Machine-learning estimates, not calculations

ML-predicted DFT (r2SCAN) predicts that interstitial Re diffusion in SiGe (F-43m) (ordered zinc-blende, q=+1) has a migration barrier of 1.27 eV.
ML-estimated hybrid DFT (HSE06) predicts that Ta migration by the vacancy mechanism in BAs (F-43m) (zinc-blende, on B's site, paired with a vacancy of B, charge -1) has a migration barrier of 3.93 eV.
ML-estimated DFT (r2SCAN) gives interstitial Co diffusion in YF3 (Pnma) (orthorhombic, q=0) a migration barrier of 0.63 eV.
surrogate DFT (r2SCAN) gives migration of the Y_Mg–Vac_Mg pair in MgO (Fm-3m) (rock-salt, q=-1) a migration barrier of 2.85 eV.